formula	symmetry	case	theory	surface energy σ [J m⁻²]
orthorhombic La6Ir5 (103)	Immm	-	ML-r2SCAN+rVV10	1.11
cubic Ba2PdSbO6 (311)	Fm-3m	-	ML-r²SCAN	0.98
monoclinic Li2Ra2HfS5 (111)	C2/m	-	ML-r²SCAN	0.46
rhombohedral MgNi3Si6 (01-15)	R-3m	-	ML-r²SCAN	1.27
orthorhombic Zn3MnFe2O8 (121)	Imma	-	ML-r²SCAN	1.31
monoclinic Rb14La6Mg50Tl7Ag (101)	Pm	-	ML-r²SCAN	0.43
orthorhombic Sn2TiTeO6 (100)	I2_12_12_1	-	ML-r2SCAN+U	0.35
Zr35Nb8Cu12Re12Pt8	Cmmm	(100) surface	ML-r²SCAN	2.08
orthorhombic CuSiB6 (100)	Cmce	-	ML-r2SCAN+rVV10	2.47
orthorhombic PTe (101)	Pnma	-	ML-r2SCAN+rVV10	0.22
BPO4	I41/amd	(110) surface	ML-r²SCAN	0.73
triclinic NaMgZnBeScSe5 (1-11)	P1	-	ML-r²SCAN	0.46
tetragonal LaSc3Ge2 (001)	P4/nmm	-	ML-r²SCAN	0.65
monoclinic GaInSe3 (110)	Cc	-	ML-r2SCAN+rVV10	0.53
orthorhombic Cs2HgS2 (123)	Ibam	-	ML-r2SCAN+rVV10	0.28
Ag2MgSiTeSe3	Cm	(110) surface	ML-r2SCAN+rVV10	0.48